Machine-learning estimates, not calculations

Fm$\bar{3}$m LaH$_2$(111)/Cmc2$_1$ MoP$_2$(111)
functional: ML-predicted r2SCAN+rVV10
W$_{sep}$: 2.23 J/m²

Pm$\bar{3}$n Nb$_3$Sn(110)/P6$_3$/mmc Mg(0001)
functional: ML-predicted r2SCAN+rVV10
W$_{sep}$: 2.62 J/m²